Estimates for ideal, clean interfaces

Crystal  Functional  Remark  Ideal work of separation [J m-2]
gallium phosphide (110) covered by tin (100)  ML-predicted r2SCAN+rVV10  this method failed a lab check: work of separation  0.81
gallium phosphide (111)B covered by MgAl2Se4 (0001)  ML-predicted r2SCAN+rVV10  -  0.31